# Estimates from a network trained on simulations for materials that may not exist

Li2Zr8Ga5Te16Se [P6_3/mmc] | ML-r2SCAN | E_f: -0.91 eV atom⁻¹
MgSnS2 [Pmc2_1] | ML-r2SCAN | B0: 36.7 GPa
two-layer ThTe2 slab | ML-r2SCAN+rVV10 (remark: this method failed a lab check) | energy per unit area required to separate the layers: 0.255 J m⁻²
cubic Cs (110)/orthorhombic Sr2In2O5 (100) interface, fit 2 | ML-r2SCAN+rVV10 (remark: this method failed a lab check) | work per unit area to separate the interface into two free surfaces: 1.49 J m⁻²